{"compound": "Al₄Ba₈Cu₃Ir", "space_group": "P4/mmm", "method": "ML-r²SCAN", "lowest plasmon frequency [eV]": 8.6}
{"compound": "Sc8SiSb3P4", "space_group": "R-3m", "method": "ML-r²SCAN", "hyperbolic bandwidth [eV]": 0.000}